{"formula": "a-Se0.51Te0.44Ti0.05", "xc": "ML-r²SCAN with HSE06's shift", "remark": "a learned potential made the glass; this method failed a lab check", "estimated Tauc-plot optical bandgap [eV]": 0.8}